Estimates for ideal, clean interfaces

| crystal | theory | remark | work of separation [J/m²] |
|---|---|---|---|
| Pm-3m MgAg(110) on I4/mmm WSi2(001) | ML-predicted r²SCAN+rVV10 | - | 2.45 |
| Y (0001) on KMgF3 (110) | ML-predicted r²SCAN+rVV10 | this method failed a lab check: a work of adhesion's change between two substrates | 0.9 |
| MoO2 (101) [P42/mnm]/V2C (010) [Pbcn] junction | ML-predicted r²SCAN+rVV10 | - | 4.3 |
| Cmcm YGe3(010) on Fd-3m HfMo2(110) | ML-predicted r²SCAN+rVV10 | - | 4.36 |
| Nb3Sn (110) [Pm-3n]/CsAuCl3 (112) [I4/mmm] junction | ML-predicted r²SCAN+rVV10 | this method failed a lab check: work of separation | 2.77 |
| I4/mcm Mo2B(001) on Pnma SrNbO3(101) | ML-predicted r²SCAN+rVV10 | - | 4.42 |
| Ti5Si4 (100) [P41212]/Zr3Al3C5 (0001) [P63/mmc] junction | ML-predicted r²SCAN+rVV10 | - | 2.75 |
| R-3c LaCuO3(01-12) on I4/m Zr5Te4(110) | ML-predicted r²SCAN+rVV10 | - | 4.72 |
| C2/m TaAs2(20-1) on I4/mcm Zr2Si(001) | ML-predicted r²SCAN+rVV10 | - | 3.58 |
| V2C (010) [Pbcn]/NiTiO3 (0001) [R-3] junction | ML-predicted r²SCAN+rVV10 | this method failed a lab check: work of separation | 2.46 |
| Li (110) [Im-3m]/LaOS (201) [Cmce] junction | ML-predicted r²SCAN+rVV10 | this method failed a lab check: work of separation | 2.09 |
| ScAl3 (100) [Pm-3m]/NbRu (110) [P4/mmm] junction | ML-predicted r²SCAN+rVV10 | - | 4.01 |
| ZrAl3 (001) [I4/mmm]/PrOI (001) [P4/nmm] junction | ML-predicted r²SCAN+rVV10 | this method failed a lab check: work of separation | 0.48 |
| Pr2O2S (0001) [P-3m1]/HfO2 (110) [Fm-3m] junction | ML-predicted r²SCAN+rVV10 | - | 1.87 |
| NbN (10-10) [P-6m2]/MoP (10-11) [P-6m2] junction | ML-predicted r²SCAN+rVV10 | - | 2.78 |
| Pm-3m ScRh3(100) on I4/mcm Mo2B(001) | ML-predicted r²SCAN+rVV10 | - | 6.02 |